crystal  space group  functional  vibrational free energy (100 K) [meV/atom]
Pd₁₃Te₃  Fd-3m, #227  ML-r²SCAN  14
Na4SrMg3F12  P4/n  ML-r²SCAN  46
SrCaGeO₄  P2₁2₁2₁, #19  ML-r²SCAN  60
AlBe₂O₂N  Cmc2₁, #36  ML-r²SCAN  108
Be₃Te₂Se  Cc, #9  ML-r²SCAN+rVV10  52
Fe₆Al₆SrO₁₉  P1, #1  ML-r²SCAN  76
CeAsNi₄  F-43m, #216  ML-r²SCAN  23
InGa4Sb5  Imm2  ML-r²SCAN+rVV10  19